Machine-learning estimates, not calculations

Crystal; Space group; System; Functional; Migration barrier [eV]
corundum Al₂O₃; -; vacancy-mediated Zn diffusion on the Al sublattice, -3 charge state; ML-predicted r2SCAN; 2.44
AlAs; F-43m; Ga migration by the vacancy mechanism, zinc-blende, on As's site, paired with a vacancy of As, charge -1; ML-predicted HSE06; 2.69